Approximate values: calculated results with some random noise added.

Note that the approximate r²SCAN segregation energy (from the interior of Si0.5Ge0.5) for interstitial Cl at the Si0.5Ge0.5/Ge(001) interface (1.55 x 10^14 cm^-2) (remark: the alloy is an ordered stand-in) is about 0.0 eV.
Turning to H as an interstitial at the interface of Si0.75Ge0.25 on Si(001) (0.84×10¹⁴ per cm²) (remark: the alloy is an ordered stand-in), the approximate r²SCAN segregation energy (from the interior of Si0.75Ge0.25) amounts to about 0.0 eV.
The segregation energy (from the interior of Si) for C in place of Ge or Si at the interface of Si0.5Ge0.5 on Si(001) (0.84×10¹⁴ per cm²) (remark: the alloy is an ordered stand-in), according to approximate r²SCAN, is -0.01 eV.
Entry for interstitial H at the AlAs/GaAs(001) interface (1.56 x 10^14 cm^-2) (remark: a nearly equal site gives another shift): approximate r²SCAN segregation energy (from the interior of AlAs) = about 0.04 eV.
Going by approximate HSE06, the segregation energy (from the interior of Si0.75Ge0.25) for a substitutional Se impurity (Ge or Si site) at the Si0.75Ge0.25-on-Si(001) interface (1.69 x 10^14 cm^-2) (remark: the alloy is an ordered stand-in) should be 0.0 eV.
With exchange and correlation described by approximate r²SCAN, the segregation energy (from the interior of InP) for Sn in place of Ga or In at the interface of In0.5Ga0.5As on InP(001) (0.72×10¹⁴ per cm²) is about -0.19 eV.
If you need the segregation energy (from the interior of In0.25Ga0.75As) for interstitial F at the In0.25Ga0.75As/GaAs(001) interface (1.56 x 10^14 cm^-2), approximate r²SCAN gives about 0.0 eV.
The approximate r²SCAN data give the segregation energy (from the interior of Ge) for Ge on (111) Si with C substitution for either Ge or Si at the interface (1.95 x 10^14 cm^-2) as about -0.23 eV.
For interstitial Li at the Si0.5Ge0.5/Si(001) interface (1.69 x 10^14 cm^-2) (remark: the alloy is an ordered stand-in), the approximate HSE06 segregation energy (from the interior of Si0.5Ge0.5) is about 0.04 eV.
